{"compound": "Li3TlIn4Te8", "space_group": "P21", "method": "ML-r2SCAN+rVV10", "transverse acoustic velocity [km/s]": 1.44}
{"compound": "rhombohedral Sr2Ca2Al22SiPt5", "space_group": "R-3m, #166", "method": "ML-r2SCAN meta-GGA", "transverse acoustic velocity [km/s]": 3.24}
{"compound": "monoclinic GaMgGeTe4", "space_group": "P2_1/m, #11", "method": "ML-r2SCAN meta-GGA", "transverse acoustic velocity [km/s]": 1.52}
{"compound": "B10H8F2O2", "space_group": "P-1", "method": "ML-r2SCAN+rVV10", "transverse acoustic velocity [km/s]": 2.09}
{"compound": "In5PtBi4", "space_group": "P4/mmm", "method": "ML-r2SCAN meta-GGA", "transverse acoustic velocity [km/s]": 0.994}
{"compound": "monoclinic SnThSc2P4", "space_group": "P2/m, #10", "method": "ML-r2SCAN meta-GGA", "transverse acoustic velocity [km/s]": 3.14}
{"compound": "hexagonal Fe2Ge7", "space_group": "P-62m, #189", "method": "ML-r2SCAN meta-GGA", "transverse acoustic velocity [km/s]": 2.76}
{"compound": "Y5Mg4Pt2", "space_group": "Cmmm", "method": "ML-r2SCAN meta-GGA", "transverse acoustic velocity [km/s]": 2.11}